Estimated by a model fitted to DFT

surrogate HSE06 predicts that the Au-S pair (Au<sub>Si</sub>–S<sub>Si</sub>) in beta-SiC has a complex binding energy for (Au<sub>Si</sub>–S<sub>Si</sub>)[+] formed from Au<sub>Si</sub>[−] + S<sub>Si</sub>[2+] (positive means attraction) of 1.38 eV. estimated HSE06 predicts that the Li-W pair (Li<sub>Zr</sub>–W<sub>Zr</sub>) in monoclinic ZrO<sub>2</sub> (P2<sub>1</sub>/c) has a complex binding energy for (Li<sub>Zr</sub>–W<sub>Zr</sub>)[3−] formed from Li<sub>Zr</sub>[3−] + W<sub>Zr</sub>[0] (positive means attraction) of 0.17 eV. surrogate HSE06 predicts that the Mg-Na pair (Mg<sub>Si</sub>–Na<sub>i</sub>) in β-Si<sub>3</sub>N<sub>4</sub> (P6<sub>3</sub>/m) has a complex binding energy for (Mg<sub>Si</sub>–Na<sub>i</sub>)[0] formed from Mg<sub>Si</sub>[−] + Na<sub>i</sub>[+] (positive means attraction) of 1 eV. ML-predicted HSE06 predicts that the Mg-Ni pair (Mg<sub>C</sub>–Ni<sub>i</sub>) in cubic C (Fd-3m) has a complex binding energy for (Mg<sub>C</sub>–Ni<sub>i</sub>)[0] formed from Mg<sub>C</sub>[−] + Ni<sub>i</sub>[+] (positive means attraction) of 4.17 eV.